Estimated by a model fitted to DFT

Within ML-predicted DFT-HSE06, a Be interstitial defect next to a Co interstitial defect in monoclinic hafnium oxide (P21/c) is found to have a pairing energy (positive = bound) for Be(i)^•• + Co(i)^•• → (Be(i)–Co(i))^•••• of -0.81 eV.